{"compound": "Mg2Ru2Ge", "space_group": "P4/mbm", "method": "ML-DFT (r2SCAN)", "B/G ratio": 2.40}